Read every value below as a machine-learned estimate of what the stated method would give, not as a calculation or measurement. Some random noise has been added.

The ML-r2SCAN+rVV10 value of the relaxed film-substrate work of separation for Mg(0001) on LaB6(111) (calcium hexaboride structure) with 11.8 atoms/nm² of Zr trapped beneath the film (remark: this method has passed no lab check, and failed one on pairs that react) is about 2.0 J/m².
As for a substitutional Sr atom paired with Sn occupying one Si site at nearest-neighbour distance in silicon, the pair binding energy (neutral charge states, negative if unbound) with ML-HSE06 comes out at about 0.5 eV.
The predicted binding energy (neutral pair relative to its separate neutral parts, positive if bound) for the nearest-neighbour pair of vanadium at an interstitial site and one Sb atom in place of a host B atom in cubic BN, using ML-HSE06, is 0.91 eV.
Entry for substitutional Te on the P site with Fe at a site normally held by Ga as its nearest neighbour in zinc-blende GaP: ML-HSE06 pair binding energy (neutral charge states, negative if unbound) = about 0.8 eV.
The value we adopt for the ML-HSE06 neutral-pair binding energy (positive when the pair is more stable than its separate neutral parts) of the 1NN complex of Zn at a site normally held by Ge with a single P atom replacing Ge in germanium is 1.62 eV.
If you need the relaxed film-substrate work of separation for a layer of CuZn(110) on a substrate of La2O3(0001) (A-type sesquioxide structure) with 6.4e14 Si atoms per square centimetre sandwiched between them (remark: this method failed a lab check: a work of adhesion's change between two substrates), ML-r2SCAN+rVV10 gives 1.1 J/m2.
Estimated interfacial segregation energy for an interface between Ni2Si and SiGe(001) containing Ga at a site normally held by Si (remark: an idealized interface) (ML-r2SCAN): -0.5 eV.
For bixbyite Sc2O3 with one Te atom in place of a host O atom sitting right next to substitutional Mn on the Sc site, the ML-HSE06 binding energy (energy released when two neutral defects form a neutral pair) is about 1.6 eV.
For an overlayer of W(110) on rock salt-type MgO(001) with C at 3.4 atoms per nm² at the buried interface (remark: this method failed a lab check: a work of adhesion's change between two substrates), the relaxed separation energy per unit area at the ML-r2SCAN+rVV10 level of theory is 0.8 J/m².
If you need the segregation energy per atom (most stable interface position minus a position inside the semiconductor) for P occupying one Si site at the interface of Si(111) with an overlayer of Mg (remark: an idealized interface), ML-r2SCAN gives about -0.3 eV.
For the Cd-on-Ge substitution paired with substitutional F at nearest-neighbour distance in Ge, ML-HSE06 gives the neutral-pair binding energy (positive when the pair is more stable than its separate neutral parts) as 1.76 eV.
For substitutional Br with Mn on the Si sublattice as its nearest neighbour in Si, ML-HSE06 gives the binding energy (neutral pair relative to its separate neutral parts, positive if bound) as 2.09 eV.
For a system consisting of the 1NN complex of As on the Ga sublattice with Bi on the Zn sublattice in InGaZnO4, the ML-HSE06 association energy (energy released on pairing, with all species neutral) is 1.05 eV.
Next is germanium containing a single Au interstitial attached to a vacant site bordered by two B in substitutional positions, where ML-HSE06 puts the incremental binding energy (separate cluster and interstitial minus the combined complex, all neutral) at 5.00 eV.
The ML-r2SCAN functional places the segregation energy (best interface site versus semiconductor bulk, negative values favour pile-up) for substitutional B on the Si site located at the Si(001)/amorphous Y2O3 boundary (remark: an idealized interface; a learned potential made the glass) at -0.56 eV.
